A fitted model's guesses (not first-principles results):

ML-HSEsol predicts that Mg4Ba8Zn4OTe15 (P1) has an E_f of -1.5 eV atom⁻¹.